# Predictions of a model fitted to DFT for real and hypothetical materials (not calculations)

With ML-r2SCAN+rVV10, we obtain for amorphous Ge16Se51S24Te9 (remark: a learned potential made the glass) a density of 3.89 g/cm³.

Calculations on Ca3Bi2Pb2O10 (calcium bismuth lead oxide) (C2/c, No. 15) with ML-r2SCAN yield a mean lattice thermal conductivity with one isotope of each element at 300 K by the Boltzmann equation in r2SCAN of 2.26 W/(m K).

With ML-r2SCAN, we obtain for the (10-14) surface of RbK2LaPa2O8 (R3m) an ionization energy of 4.10 eV.

Calculations on the (110) surface plane of Ti-Fe-Ir compound TiFeIr2 (Fm-3m, No. 225) with ML-rev-vdW-DF2 yield a work function of 4.88 eV.